| formula | symmetry | system | method | remark | result |
|---|---|---|---|---|---|
| rhombohedral As6O24SrZr4 | R-3 | Nb-on-Zr substitution | ML-DD-RSH-CAM | further charges may be stable | (1+/0) donor level above the valence band 5.45 eV |
| triclinic CdMg7MoO15Zn4 | P1 | - | ML-r2SCAN | without LO-TO splitting | highest Γ-point phonon frequency 699 cm⁻¹ |
| orthorhombic CdO5Ti2 | Cmcm | - | ML-HSE06 | without LO-TO splitting | highest Γ-point phonon frequency 850 cm⁻¹ |
| hexagonal CaMg6Zn3 | P6_3mc | - | ML-r2SCAN | - | ΔE_f -0.11 eV/atom |